Estimates, from a fitted model

For each compound: ML-estimated band-gap energy [electron-volts]; ML-estimated point of fusion [kelvin]
MnWO5 1.76, 1382
Sn0.55Ga0.45Bi2Te4 0.24, 834
RbHo0.56Lu6.44Se11 1.79, 1884
rhombohedral TlEr0.6Ho0.4Se2 [R-3m] 1.47, 1541
Cd0.01Mg0.99Se 4.64, 1815
SrSiHgSe4 2.59, 1157
Lu0.4La0.6F3 8.72, 1467
NaLa(Te2O5)2 3.84, 1103
Ag4.7Ba6Sn2.3S16 2.07, 1246
AsH 2.09, 384
Na1.92Rb0.08CaV4O12 2.90, 1093
SrSb4O11 3.60, 1609
KBaP3O9 7.54, 1204
Cs3Bi1.02Sb0.98Br9 2.39, 927
Ba2ZnP2 1.28, 1516
ScCuCd0.024Mn0.006O2 3.86, 1962